Surrogate-model predictions

film of orthorhombic Zr3AlN(010) on ζ-Fe2N-type W2C(101) by ML-estimated r²SCAN+rVV10 -> work of separation 4.9 J/m²
film of hexagonal Zr(10-10) on trigonal ZrS2(0001) by ML-estimated r²SCAN+rVV10 (remark: this method failed a lab check: work of separation) -> work of separation 2.4 J/m²
film of tetragonal NbAs(001) on tetragonal Hf3Ge(100) by ML-estimated r²SCAN+rVV10 -> work of separation 4.1 J/m²
film of orthorhombic IrGe(101) on orthorhombic ThS2(001) by ML-estimated r²SCAN+rVV10 (remark: this method failed a lab check: work of separation) -> work of separation 1.5 J/m²
film of cubic RhSi(111) on cubic YB6(111) by ML-estimated r²SCAN+rVV10 -> work of separation 2.7 J/m²
film of tetragonal CoGa3(100) on cubic YSe(100) by ML-estimated r²SCAN+rVV10 -> work of separation 1.5 J/m²
film of cubic Laves phase MgCu2(100) on D8m W5Si3(100) by ML-estimated r²SCAN+rVV10 -> work of separation 3.3 J/m²
Pmmn Cu3Ge(100) on P6/mmm TiB2(0001) by ML-estimated r²SCAN+rVV10 -> work of separation 4.3 J/m²
film of α-Ga(001) on orthorhombic Ir2Si(001) by ML-estimated r²SCAN+rVV10 -> work of separation 3 J/m²
film of tetragonal Ti5Te4(110) on stannite-type Cu2CdGeTe4(110) by ML-estimated r²SCAN+rVV10 (remark: this method failed a lab check: work of separation) -> work of separation 0.8 J/m²
Fm-3m Cu(110) on P6/mmm AlB2(0001) by ML-estimated r²SCAN+rVV10 -> work of separation 3.3 J/m²
Fm-3m RbI(110) on Pnma Ca3SiO(001) by ML-estimated r²SCAN+rVV10 -> work of separation 0.3 J/m²